Surrogate-model predictions

{"formula": "Ge", "case": "Ge-site Si with an adjacent Ge vacancy in the 0 charge state, diamond-cubic", "xc": "surrogate r2SCAN", "rate-limiting migration barrier [eV]": 1.17}
{"formula": "LiTaO3", "sg": "R3c", "case": "interstitial As atoms, q = -1, rhombohedral", "xc": "surrogate HSE06", "migration barrier [eV]": 0.75}
{"formula": "ZnS", "sg": "F-43m", "case": "Co migration by the interstitial mechanism, zinc-blende, charge 0", "xc": "surrogate r2SCAN", "energy barrier for diffusion (excluding formation) [eV]": 0.41}
{"formula": "gallium oxide", "sg": "C2/m, #12", "case": "vanadium hopping between interstitial positions, β-phase, +4 charge state", "xc": "surrogate hybrid DFT (HSE06)", "migration barrier [eV]": 0.98}
{"formula": "Si3N4", "sg": "P63/m", "case": "Cr_i in charge state 0, β-phase", "xc": "ML-predicted r2SCAN", "migration barrier [eV]": 0.42}
{"formula": "TiO2", "sg": "P42/mnm", "case": "As hopping via vacancies, rutile, on O's site, paired with a vacancy of O, charge -1", "xc": "ML-estimated HSE06", "diffusion barrier [eV]": 2.69}
{"formula": "GaP", "case": "diffusing W interstitials [+2], zinc-blende", "xc": "ML-r2SCAN", "kinetic barrier to long-range diffusion [eV]": 1.43}
{"formula": "α-Al2O3", "case": "diffusing Cr interstitials with charge +1", "xc": "surrogate HSE06", "migration energy [eV]": 3.23}